crystal, space group, method, imaginary part of the dielectric constant due to interband transitions at 2 eV
YSc2Sn3, P4/mmm, ML-DFT (r2SCAN), 18.6
cubic Co-Ir-Be compound CoIrBe2, "Fm-3m, no. 225", ML-DFT (r2SCAN), 14.7